Surrogate-model predictions

Re(10-11) (P6_3/mmc) on Co2FeAl(110) (Fm-3m); ML-predicted r²SCAN+rVV10; ideal work of separation (W_sep) 5.27 J m⁻²
Rh2S3(010) (Pbcn) on HfO2(110) (Pca2_1); ML-predicted r²SCAN+rVV10; ideal work of separation (W_sep) 1.23 J m⁻²
CaHCl(001) (P4/nmm) on SrS2(001) (I4/mcm); ML-predicted r²SCAN+rVV10; ideal work of separation (W_sep) 0.34 J m⁻²
LaAlO3(10−14) (rhombohedral perovskite type)–Mg(0001) interface; ML-predicted r²SCAN+rVV10 (remark: this method failed a lab check: a work of adhesion's change between two substrates); separation work 0.98 J m⁻²
K(100) (Im-3m) on MgIn2S4(100) (Fd-3m); ML-predicted r²SCAN+rVV10 (remark: this method failed a lab check: work of separation); ideal work of separation (W_sep) 1.7 J m⁻²
Mg(0001) (P6_3/mmc) on CuAu(101) (P4/mmm); ML-predicted r²SCAN+rVV10; ideal work of separation (W_sep) 2.36 J m⁻²
Tc(10-10) (P6_3/mmc) on RbSmSe2(10-14) (R-3m); ML-predicted r²SCAN+rVV10 (remark: this method failed a lab check: work of separation); ideal work of separation (W_sep) 1.56 J m⁻²
PtSi(011) (Pnma) on YPd3(111) (Pm-3m); ML-predicted r²SCAN+rVV10; ideal work of separation (W_sep) 2.99 J m⁻²
AuSn4(110) (Ccce) on YPtSb(100) (F-43m); ML-predicted r²SCAN+rVV10 (remark: this method failed a lab check: work of separation); ideal work of separation (W_sep) 1.66 J m⁻²
FeNi(001) (P4/mmm) on Cu3Au(111) (Pm-3m); ML-predicted r²SCAN+rVV10; ideal work of separation (W_sep) 3.12 J m⁻²
Pm-3n Nb3Sn(110) on Cmcm ScSi(010); ML-predicted r²SCAN+rVV10; ideal work of separation (W_sep) 2.84 J m⁻²
Pm-3m LaPb3(100) on Fm-3m YSb(100); ML-predicted r²SCAN+rVV10; ideal work of separation (W_sep) 0.98 J m⁻²
Ag(001) on Sc2Si2O7(110) (thortveitite structure); ML-predicted r²SCAN+rVV10 (remark: this method failed a lab check: a work of adhesion's change between two substrates); separation work 0.58 J m⁻²
MoB2(10-14) (R-3m) on TiB2(0001) (P6/mmm); ML-predicted r²SCAN+rVV10; ideal work of separation (W_sep) 5.53 J m⁻²
Dy(10-10) (P6_3/mmc) on Na(110) (Im-3m); ML-predicted r²SCAN+rVV10; ideal work of separation (W_sep) 0.88 J m⁻²
Mo2B(001) (I4/mcm) on Mo3Ga(100) (Pm-3n); ML-predicted r²SCAN+rVV10; ideal work of separation (W_sep) 5.13 J m⁻²